Surrogate-model predictions

ML-HSE06 gives C on Si's site next to Pd on Si's site in 3C-SiC (space group F-43m) (remark: shallow levels aren't counted) an E_CBM - E(0/1+) of 1.87 eV.
surrogate HSE06 gives the complex formed by calcium replacing copper and chromium at an interstitial site (Ca_Cu–Cr_i) in red copper oxide (Cu2O) (space group Pn-3m, No. 224) (remark: shallow levels aren't counted) an E_CBM - E(2+/3+) of 1.95 eV.
ML-HSE06 predicts that the complex formed by chlorine replacing oxygen and an oxygen vacancy defect (Cl_O–Vac_O) in wurtzite beryllium monoxide (remark: shallow levels aren't counted) has an E_CBM - E(1-/0) of 2.37 eV.
surrogate HSE06 gives S on Si's site next to interstitial Li in diamond cubic Si (space group Fd-3m) (remark: shallow levels aren't counted) an E_CBM - E(1+/2+) of 1.08 eV.
estimated HSE06 gives the complex formed by phosphorus replacing silicon and tin replacing silicon (P_Si–Sn_Si) in hafnium(IV) silicate (HfSiO4) (space group I41/amd, No. 141) (remark: shallow levels aren't counted) an E_CBM - E(3-/1-) of 1.21 eV.
ML-estimated HSE06 predicts that the complex formed by phosphorus replacing aluminum and vanadium at an interstitial site in alpha-aluminum(III) oxide (remark: shallow levels aren't counted) has an E_CBM - E(3-/2-) of 1 eV.
ML-estimated HSE06 predicts that Ge on C's site next to interstitial Ni in C (space group Fd-3m) (remark: shallow levels aren't counted) has an E_CBM - E(1-/0) of 1.05 eV.
ML-HSE06 gives the complex formed by niobium replacing indium and tin replacing indium (Nb_In–Sn_In) in zinc-blende indium monophosphide (space group F-43m, No. 216) (remark: shallow levels aren't counted) an E_CBM - E(2+/3+) of 0.89 eV.
ML-estimated HSE06 gives the complex formed by fluorine replacing oxygen and phosphorus replacing magnesium (F_O–P_Mg) in rock-salt magnesium monoxide (remark: shallow levels aren't counted) an E_CBM - E(2+/4+) of 4.18 eV.
ML-predicted HSE06 gives the complex formed by niobium replacing boron and strontium replacing boron (Nb_B–Sr_B) in zinc-blende boron nitride (remark: shallow levels aren't counted) an E_CBM - E(1-/0) of 1.41 eV.
surrogate HSE06 gives the complex formed by boron replacing aluminum and tellurium replacing nitrogen (B_Al–Te_N) in wurtzite aluminium nitride (remark: shallow levels aren't counted) an E_CBM - E(1+/2+) of 4.85 eV.
surrogate HSE06 gives the complex formed by copper replacing yttrium and sodium replacing yttrium (Cu_Y–Na_Y) in cubic yttrium sesquioxide (remark: shallow levels aren't counted) an E_CBM - E(2-/1-) of 4.15 eV.